compound  space group  method  predicted band gap [eV]
ordered Hf0.5Zr0.5ZnGa  P-3m1  ML-r²SCAN  0.00
Sr7MnBiAs  Fm-3m  ML-r²SCAN  0.00
Ti3NbS8  R-3m  ML-r²SCAN  0.00
TlBa6Lu2Ta3O18  I4/m  ML-r2SCAN0  5.60
Mn-Zn-Fe compound MnZnFe4  Pmmm  ML-r²SCAN  0.00
zirconium magnesium oxide (ZrMg2O4)  Pbam  ML-r²SCAN  4.49
NaAsTeO  Pm  ML-r2SCAN+rVV10  0.62
GeAs4Se7  P-3m1  ML-r²SCAN  0.60
C10H23NOZn  P-1  ML-r2SCAN+rVV10  4.47
BaGd2V2Ga4Se12  Pnma  ML-r2SCAN+rVV10  0.96
ordered WTe0.5Se1.5  R3m  ML-r²SCAN  0.99
Nb3Be2Ga2Ge2  Immm  ML-r²SCAN  0.00
ZrSi4V  P-3m1  ML-r²SCAN  0.00
Fe4SiBi2  I4/mcm  ML-r²SCAN  0.00
Ta-V-Rh compound Ta2VRh  Fm-3m  ML-r²SCAN  0.00
LaY3Mg2Nb6Ag2Ir2  Pm  ML-r²SCAN  0.00
Zn2SbPt5  Pbam  ML-r²SCAN  0.00
Ti4AlCr2OsRu  P3m1  ML-GGA-PBEsol  0.00
barium silver nitride (Ba4Ag2N)  P2_1/m  ML-r²SCAN  0.00
magnesium hafnium nitride (Mg2HfN2)  P6_3mc  ML-r²SCAN  0.00
VFe3B4  P21/m  ML-r²SCAN  0.00
Gd3Re2B4C3  Cm  ML-r²SCAN  0.00
sodium scandium boride (NaScB4)  R3m  ML-r²SCAN  0.00
ordered K0.5Na0.5Hf2Sc7Sb10  Immm  ML-LDA  0.00